formula, space group, case, method, remark, result
In₂Te (indium telluride), P6₃/mmc, (10-11) face, ML-r2SCAN+rVV10, -, γ_surf 0.4 J m-2
amorphous Bi89Sc11 oxynitride with 50% N, -, -, ML-r2SCAN with HSE06's shift, a learned potential made the glass; this method failed a lab check, predicted Tauc band gap 2.0 eV
ScTi₄Fe₅ intermetallic, P4/mmm, -, ML-r2SCAN, -, predicted bandgap energy 0.0 eV
Cs₂Cd₃SnP₄ (cesium cadmium tin phosphide), Ibam, (001) face, ML-r2SCAN, -, ionization potential 2.0 eV
NbAl₅Co₄Rh₃ intermetallic, P-6m2, -, ML-r2SCAN, -, Drude plasma frequency 2.6 eV
Rh(001) on V2C(111) (ζ-Fe2N structure), -, -, ML-r2SCAN+rVV10, this method failed a lab check, work of interfacial separation per unit area 4.9 J m-2
LiSc₃NbH₆F₉, P-1, "(010) face, from the bulk band edges", ML-HSE06, -, ionization potential 6.0 eV
Ni5Be2Bi, P4/nmm, (001) surface, ML-RPBE, -, S adsorption energy (RPBE) 0.8 eV
In0.8125Ga0.1875As0.6875P0.3125/Zn0.25Cd0.3125Mg0.4375S0.75Se0.25 on InP(001), -, -, ML-HSE06 + SOC, this method failed a lab check, barrier height for holes going from In₀.₈₁₂₅Ga₀.₁₈₇₅As₀.₆₈₇₅P₀.₃₁₂₅ to Zn₀.₂₅Cd₀.₃₁₂₅Mg₀.₄₃₇₅S₀.₇₅Se₀.₂₅ 1.4 eV
MgCdZnAs2, I41/acd, temperature: 300, ML-r2SCAN+rVV10, -, "Tr(κL)/3 of the isotopically pure material at room temperature (BTE, r2SCAN functional) 0.9 W/m-K"
"AgNbO₃–KNbO₃ heterointerface, coherently strained to (001)-oriented LaAl₀.₂₅In₀.₇₅O₃", -, -, an ML model of a dielectric-dependent hybrid + SOC, this method failed a lab check, barrier height for holes going from AgNbO₃ to KNbO₃ 0.5 eV
BeCo/In₂AsP(110) stack, -, -, ML-r2SCAN, -, interfacial energy σ 0.9 J m-2
SrFe₂B₄O₁₀, P2₁/c, Cl at the O position, ML-r2SCAN with HSE06 band edges, further charges may be stable, (0/-1) charge transition level above the VBM 3.8 eV
"InₓGa₁₋ₓP (x = 0.5625)–GaAs₁₋ₓPₓ (x = 0.75) heterointerface, coherently strained to (001)-oriented GaAs", -, -, ML-HSE06 + SOC, this method failed a lab check, barrier height for electrons going from In₀.₅₆₂₅Ga₀.₄₃₇₅P to GaAs₀.₂₅P₀.₇₅ 0.0 eV
C5H7AgO2, P21/c, H vacancy, ML-HSE06, further charges may be stable, (0/-1) charge transition level above the VBM 2.9 eV
Si₈₆Li₁₄ glass, -, -, ML-r2SCAN+rVV10, a learned potential made the glass, elastic modulus (E) 84 GPa
Ba₃Sc₂O₆ (barium scandium oxide), I4/mmm, (001) face, an ML model of the study of adsorption in HSE06+D4 (starting from r2SCAN's structures), -, CO adsorption energy (HSE06+D4) -0.6 eV
Sn(100)/Si₂N₂O(010) (sinoite type) interface, -, -, ML-r2SCAN+rVV10 with HSE06 band edges, -, n-type Schottky barrier height 4.3 eV
Y₄In₅NiAgSn₂, P3m1, -, "ML-r2SCAN, quasi-harmonic to first order", -, αV/3 at room temperature (r2SCAN) 13 ppm/K
Zr₇NbIr₄Pd₄ intermetallic, P4/mmm, -, ML-r2SCAN, -, predicted bandgap energy 0.0 eV
ScCoGe₃ (scandium cobalt germanide), Cmmm, (131) face, ML-r2SCAN, -, electron work function 4.3 eV
HgSbO₂F, P2₁/m, at 300 K, ML-r2SCAN, -, lattice thermal conductivity κ_pure of isotopically pure material 1.5 W/m-K
Cd₂Fe₃P (cadmium iron phosphide), R3m, -, ML-r2SCAN, -, predicted bandgap energy 0.0 eV
Mg₃TiNi₄ intermetallic, P4/mmm, -, ML-r2SCAN, -, Drude plasma frequency 4.3 eV